Estimates, from a fitted model

For each compound: ML-estimated band gap E_g [eV]; ML-estimated shear modulus [GPa]
Sc2CaSe4: 1.84 31
Cd0.6Mg0.4Se: 2.63 15
CSe3AsCu3: 1.73 19
Tl2Ga2SeO3 [C2/c]: 2.45 21
Ti6Ba3N2O12: 2.51 63
Sc2CeSr2O7: 3.76 70
Sb1.76Cu0.24S3: 1.24 17
Sr2Si4O9F2: 7.62 49
Cs2SiBr3Cl3: 4.30 5.2
Cs4Hg0.95Ag0.05Se4HO0.5: 1.60 6.7
ScGdTe3: 0.40 26
Ag2.2Li0.8AsS3: 2.08 11
Sr0.25MgZr2Ni0.75O6: 3.70 90
Pb3Nb2ZnO9 [Pm-3m]: 3.20 52
Ag1.3Cu0.7ZnGeS4 [I-4]: 2.25 26
KCl0.18Br0.82: 7.17 8
K2Cs2SiO4: 4.70 14
Tl2SbPd3S6: 1.50 14
W2OsBaO9: 1.34 37
Pb2Ag2Cd3S8: 1.46 18
VLiBaO4: 3.65 29
YCsO2: 4.78 47
CaNaCO3F: 6.78 26
H10C18S2O2F2: 2.06 6.1